3C-SiC/Ga$_{2}$O$_{3}$ interface | ML-r2SCAN with hybrid band edges (remark: a learned potential made the glass; this method failed a lab check) | conduction-edge offset (Ga$_{2}$O$_{3}$ relative to 3C-SiC) -0.21 eV
amorphous Al0.8Ca0.2O1.4 on Si | ML-r2SCAN with hybrid band edges (remark: a learned potential made the glass; this method failed a lab check) | conduction-edge offset (Al$_{0.8}$Ca$_{0.2}$O$_{1.4}$ relative to Si) 1.65 eV
Si/Si$_{0.9}$Mg$_{0.1}$O$_{1.9}$ interface | ML-r2SCAN with hybrid band edges (remark: a learned potential made the glass; this method failed a lab check) | conduction-edge offset (Si$_{0.9}$Mg$_{0.1}$O$_{1.9}$ relative to Si) 2.89 eV
GaN/Ti$_{2}$Y$_{2}$O$_{7}$ interface | ML-r2SCAN with hybrid band edges (remark: a learned potential made the glass; this method failed a lab check) | conduction-edge offset (Ti$_{2}$Y$_{2}$O$_{7}$ relative to GaN) 1.06 eV
GaN/ScPO$_{4}$ interface | ML-r2SCAN with hybrid band edges (remark: a learned potential made the glass; this method failed a lab check) | conduction-edge offset (ScPO$_{4}$ relative to GaN) 3.45 eV
GaN/Ti$_{0.7}$Sn$_{0.3}$O$_{2}$ interface | ML-r2SCAN with hybrid band edges (remark: a learned potential made the glass; this method failed a lab check) | conduction-edge offset (Ti$_{0.7}$Sn$_{0.3}$O$_{2}$ relative to GaN) 0.45 eV
MoS$_{2}$ monolayer/Si$_{0.8}$Sc$_{0.2}$O$_{1.63}$N$_{0.18}$ interface | ML-r2SCAN with hybrid band edges (remark: a learned potential made the glass; this method failed a lab check) | conduction-edge offset (Si$_{0.8}$Sc$_{0.2}$O$_{1.63}$N$_{0.18}$ relative to MoS$_{2}$) 2.78 eV
4H-SiC/Sr$_{0.6}$Al$_{0.4}$O$_{0.73}$N$_{0.31}$ interface | ML-r2SCAN with hybrid band edges (remark: a learned potential made the glass; this method failed a lab check) | conduction-edge offset (Sr$_{0.6}$Al$_{0.4}$O$_{0.73}$N$_{0.31}$ relative to 4H-SiC) -0.21 eV
GaN/Si$_{0.6}$Ti$_{0.4}$O$_{1.71}$N$_{0.19}$ interface | ML-r2SCAN with hybrid band edges (remark: a learned potential made the glass; this method failed a lab check) | conduction-edge offset (Si$_{0.6}$Ti$_{0.4}$O$_{1.71}$N$_{0.19}$ relative to GaN) 1.73 eV
Si/Hf$_{0.9}$P$_{0.1}$O$_{2.05}$ interface | ML-r2SCAN with hybrid band edges (remark: a learned potential made the glass; this method failed a lab check) | conduction-edge offset (Hf$_{0.9}$P$_{0.1}$O$_{2.05}$ relative to Si) 1.71 eV
4H-SiC/Be$_{2}$Ta$_{2}$O$_{7}$ interface | ML-r2SCAN with hybrid band edges (remark: a learned potential made the glass; this method failed a lab check) | conduction-edge offset (Be$_{2}$Ta$_{2}$O$_{7}$ relative to 4H-SiC) 0.54 eV
Si$_{3}$Ge/Si$_{0.8}$Nb$_{0.2}$O$_{1.8}$N$_{0.2}$ interface | ML-r2SCAN with hybrid band edges (remark: a learned potential made the glass; this method failed a lab check) | conduction-edge offset (Si$_{0.8}$Nb$_{0.2}$O$_{1.8}$N$_{0.2}$ relative to Si$_{3}$Ge) 1.61 eV
4H-SiC/Ti$_{0.8}$B$_{0.2}$Al$_{1.38}$N$_{0.35}$ interface | ML-r2SCAN with hybrid band edges (remark: a learned potential made the glass; this method failed a lab check) | conduction-edge offset (Ti$_{0.8}$B$_{0.2}$Al$_{1.38}$N$_{0.35}$ relative to 4H-SiC) 0.03 eV
4H-SiC/Sn$_{0.8}$Sr$_{0.2}$O$_{1.31}$N$_{0.33}$ interface | ML-r2SCAN with hybrid band edges (remark: a learned potential made the glass; this method failed a lab check) | conduction-edge offset (Sn$_{0.8}$Sr$_{0.2}$O$_{1.31}$N$_{0.33}$ relative to 4H-SiC) -1.59 eV
InGaAs$_{2}$/BTlO$_{3}$ interface | ML-r2SCAN with hybrid band edges (remark: a learned potential made the glass; this method failed a lab check) | conduction-edge offset (BTlO$_{3}$ relative to InGaAs$_{2}$) 1.66 eV
Ge$_{7}$Sn/P$_{2}$Zr$_{2}$O$_{9}$ interface | ML-r2SCAN with hybrid band edges (remark: a learned potential made the glass; this method failed a lab check) | conduction-edge offset (P$_{2}$Zr$_{2}$O$_{9}$ relative to Ge$_{7}$Sn) 3.44 eV